Learned estimates of DFT results (not calculations).

We ran ML-r2SCAN+rVV10 on Ni(NH3)2CO3 (P21/c) and found that its mh* is 6 mₑ. When Cs3NbS4 (P-1) is calculated with ML-r2SCAN+rVV10, the mh* is 6 mₑ.